# Neural-network predictions (not simulated directly)

ML-r²SCAN with hybrid band edges predicts that a-Ga0.6Nb0.4O1.9/4H-SiC (remark: a learned potential made the glass; this method failed a lab check) has a conduction-edge offset (barrier for electrons) of 0.03 eV. ML-r²SCAN with hybrid band edges predicts that amorphous Hf0.8Sr0.2O1.1N0.47 on Ge (remark: a learned potential made the glass; this method failed a lab check) has a conduction-edge offset (barrier for electrons) of 2.16 eV. ML-r²SCAN with hybrid band edges gives a-La0.9Ti0.1S0.94N0.4/4H-SiC (remark: a learned potential made the glass; this method failed a lab check) a conduction-edge offset (barrier for electrons) of -0.17 eV. ML-r²SCAN with hybrid band edges gives a-Y0.6Ti0.4O1.7/SiGe (remark: a learned potential made the glass; this method failed a lab check) a conduction-edge offset (barrier for electrons) of 1.44 eV. ML-r²SCAN with hybrid band edges predicts that a-Si0.6B0.4O1.8/single-layer WSe2 (remark: a learned potential made the glass; this method failed a lab check) has a conduction-edge offset (barrier for electrons) of 2.67 eV. ML-r²SCAN with hybrid band edges gives a-Ti0.9B0.1O1.95/Ga2AsP (remark: a learned potential made the glass; this method failed a lab check) a conduction-edge offset (barrier for electrons) of 0.21 eV. ML-r²SCAN with hybrid band edges predicts that amorphous Si0.7Y0.3O1.85 on 4H-SiC (remark: a learned potential made the glass; this method failed a lab check) has a conduction-edge offset (barrier for electrons) of 2.11 eV. ML-r²SCAN with hybrid band edges predicts that a-Al0.8B0.2O1.5/SiGe (remark: a learned potential made the glass; this method failed a lab check) has a conduction-edge offset (barrier for electrons) of 2.41 eV. ML-r²SCAN with hybrid band edges predicts that a-Al0.9Si0.1O1.55/SiGe (remark: a learned potential made the glass; this method failed a lab check) has a conduction-edge offset (barrier for electrons) of 2.19 eV. ML-r²SCAN with hybrid band edges gives a-Sc0.8Zr0.2O1.37N0.15/4H-SiC (remark: a learned potential made the glass; this method failed a lab check) a conduction-edge offset (barrier for electrons) of 0.33 eV. ML-r²SCAN with hybrid band edges gives amorphous Al0.5Hf0.5O1.27N0.32 on 4H-SiC (remark: a learned potential made the glass; this method failed a lab check) a conduction-edge offset (barrier for electrons) of 0.65 eV. ML-r²SCAN with hybrid band edges gives amorphous Si0.8Sn0.2O2 on Si (remark: a learned potential made the glass; this method failed a lab check) a conduction-edge offset (barrier for electrons) of 1.42 eV. ML-r²SCAN with hybrid band edges predicts that a-Al0.7Ba0.3O1.35/Si (remark: a learned potential made the glass; this method failed a lab check) has a conduction-edge offset (barrier for electrons) of 1.65 eV. ML-r²SCAN with hybrid band edges predicts that a-Y0.9Pb0.1O1.55/GaN (remark: a learned potential made the glass; this method failed a lab check) has a conduction-edge offset (barrier for electrons) of 1.03 eV. ML-r²SCAN with hybrid band edges gives a-Ba0.5Nb0.5O1.27N0.32/InP (remark: a learned potential made the glass; this method failed a lab check) a conduction-edge offset (barrier for electrons) of 2.05 eV. ML-r²SCAN with hybrid band edges predicts that a-Al0.8Sc0.2O1.5/single-layer MoSe2 (remark: a learned potential made the glass; this method failed a lab check) has a conduction-edge offset (barrier for electrons) of 1.99 eV.